compound	symmetry	functional	plasma frequency [eV]
Ba4Ca8Al6Sn15	Pm-3m	ML-r2SCAN	1.83